Surrogate-model predictions

Crystal	Functional	W_sep [J m⁻²]
fcc lead(110) on a rhombohedral LiPb(11-20) substrate	ML-r²SCAN+rVV10	0.93
orthorhombic strontium hafnate (001) on a cubic magnesium aluminate (110) substrate	ML-r²SCAN+rVV10	2.83
tetragonal barium orthostannate (001) on a tetragonal barium titanate (110) substrate	ML-r²SCAN+rVV10	0.61
kesterite Cu2ZnGeTe4(100) on a cubic cadmium sulfide (110) substrate	ML-r²SCAN+rVV10	0.46